At the ML-r²SCAN+rVV10 with HSE06 band edges level, a ScAl₃N₄(010) [wurtzite (11-20)]/hexagonal MoTe₂(0001) stack shows a valence offset (film less substrate) of -1.06 eV.

At the ML-r²SCAN+rVV10 with HSE06 band edges level, R-3c NaNO3(0001) on P21 Te2O5(100) shows a valence offset (film less substrate) of 0.79 eV.

According to ML-r²SCAN+rVV10 with HSE06 band edges, a ZnSnP₂(110)/GaSb(100) stack, lattice match 2 has a valence offset (film less substrate) of -0.65 eV.

At the ML-r²SCAN+rVV10 with HSE06 band edges level, a Ca₄Al₆O₁₃(100)/trigonal SiO₂(01-11) stack shows a valence offset (film less substrate) of 1.77 eV.

According to ML-r²SCAN+rVV10 with HSE06 band edges, Fm-3m CaS(100) on P63mc BeO(0001)A has a valence offset (film less substrate) of 2.67 eV.

At the ML-r²SCAN+rVV10 with HSE06 band edges level, a NaCl(100)/AgScO₂(01-12) stack shows a valence offset (film less substrate) of -2.05 eV.

At the ML-r²SCAN+rVV10 with HSE06 band edges level, a La₂Hf₂O₇(110)/Bi₂Se₃O₁₀(110) stack shows a valence offset (film less substrate) of 0.62 eV.

According to ML-r²SCAN+rVV10 with HSE06 band edges, a BaCu₂Se₂(100)/Si(110) stack has a valence offset (film less substrate) of -0.32 eV.

At the ML-r²SCAN+rVV10 with HSE06 band edges level, a CaS(100)/Sr₃Ti₂O₇(001) stack shows a valence offset (film less substrate) of 0.94 eV.

At the ML-r²SCAN+rVV10 with HSE06 band edges level, a GeSe(001)/cubic La₂O₃(110) stack shows a valence offset (film less substrate) of 2.53 eV.

At the ML-r²SCAN+rVV10 with HSE06 band edges level, Fm-3m ZrO2(110) on Fm-3m Li2S(110) shows a valence offset (film less substrate) of -1.43 eV.

According to ML-r²SCAN+rVV10 with HSE06 band edges, I4/mmm Ba2ZnN2(001) on Pca21 HfO2(210) has a valence offset (film less substrate) of 3.27 eV.

At the ML-r²SCAN+rVV10 with HSE06 band edges level, a RbTmS₂(10-11)/MgAs₄(100) stack (remark: 4f levels left out) shows a valence offset (film less substrate) of -1.42 eV.

According to ML-r²SCAN+rVV10 with HSE06 band edges, a BeO(0001)B/BaMoO₄(101) stack has a valence offset (film less substrate) of 0.69 eV.

According to ML-r²SCAN+rVV10 with HSE06 band edges, a Ba₂CaWO₆(112)/CuBr(110) stack has a valence offset (film less substrate) of -2.33 eV.

According to ML-r²SCAN+rVV10 with HSE06 band edges, a CaMg₂N₂(0001)/MgSe(100) stack has a valence offset (film less substrate) of 0.73 eV.

At the ML-r²SCAN+rVV10 with HSE06 band edges level, an InGaZnO₄(11-20)/K₃AuO(110) stack shows a valence offset (film less substrate) of -1.96 eV.

According to ML-r²SCAN+rVV10 with HSE06 band edges, a K₂HgO₂(110)/InGaN₂(010) [wurtzite (10-10)] stack has a valence offset (film less substrate) of -1.53 eV.

According to ML-r²SCAN+rVV10 with HSE06 band edges, a Cu₃TaTe₄(100)/HfGeO₄(112) stack, lattice match 4 has a valence offset (film less substrate) of 3.28 eV.

According to ML-r²SCAN+rVV10 with HSE06 band edges, Fd-3m Ge(110) on Fddd Sc2Te3(001) has a valence offset (film less substrate) of 0.24 eV.

At the ML-r²SCAN+rVV10 with HSE06 band edges level, Fm-3m BaS(100) on I4/mmm Ba2HfS4(001) shows a valence offset (film less substrate) of -0.26 eV.

At the ML-r²SCAN+rVV10 with HSE06 band edges level, a BaSnF₆(10-10)/tetragonal HfO₂(001) stack, lattice match 2 shows a valence offset (film less substrate) of -2.86 eV.

According to ML-r²SCAN+rVV10 with HSE06 band edges, R-3 CrCl3(0001) on Cmc21 BaZnF4(010) has a valence offset (film less substrate) of 0.71 eV.

According to ML-r²SCAN+rVV10 with HSE06 band edges, R-3c IrF3(01-12) on Amm2 BaTiO3(010), fit 3 has a valence offset (film less substrate) of 1.42 eV.

At the ML-r²SCAN+rVV10 with HSE06 band edges level, F-43m GaSb(100) on P42/mnm SnO2(110) shows a valence offset (film less substrate) of 3.33 eV.

At the ML-r²SCAN+rVV10 with HSE06 band edges level, a MgAl₂Se₄(0001)/InP(110) stack shows a valence offset (film less substrate) of -0.04 eV.

According to ML-r²SCAN+rVV10 with HSE06 band edges, R3m InSe(0001) on R-3c LaAlO3(01-12) has a valence offset (film less substrate) of 0.36 eV.

According to ML-r²SCAN+rVV10 with HSE06 band edges, a WSe₂(0001)/SrTiO₃(110) stack has a valence offset (film less substrate) of 2.07 eV.

At the ML-r²SCAN+rVV10 with HSE06 band edges level, an YOF(0001)/CdTe(110) stack shows a valence offset (film less substrate) of -2.39 eV.

At the ML-r²SCAN+rVV10 with HSE06 band edges level, a RbF(100)/ZnO(0001)B stack, lattice match 2 shows a valence offset (film less substrate) of -2.88 eV.

According to ML-r²SCAN+rVV10 with HSE06 band edges, a CaO₂(001)/SrMg₂N₂(10-11) stack has a valence offset (film less substrate) of -2.48 eV.

According to ML-r²SCAN+rVV10 with HSE06 band edges, P-4m2 AlGaAs2(100) [zincblende (110)] on R-3m NaTmS2(10-14) (remark: 4f levels left out) has a valence offset (film less substrate) of 1.75 eV.